Surrogate-model predictions

Crystal	System	Theory	Result
m-HfO2	Al in place of one Hf atom paired with an extra, interstitial O atom	ML-predicted HSE06	binding energy for E_F pinned at the host's own trapped hole's level 0.87 eV
4H-SiC	nearest-neighbor pair of Ge at a Si site and F on the Si site	ML-predicted HSE06	E_B (neutral) 0.31 eV